Surrogate-model predictions

According to ML-estimated HSE06, substitutional Ca on the Hf site next to the C_Hf substitutional defect in monoclinic HfO2 (remark: shallow levels aren't counted) has a E(-4/-6) − E_VBM of 5.5 eV.
According to ML-predicted HSE06, the nearest-neighbour pair of an interstitial N atom and Ca on the Ga sublattice in wurtzite GaN (remark: shallow levels aren't counted) has a 0/-1 level relative to the VBM of 2.48 eV.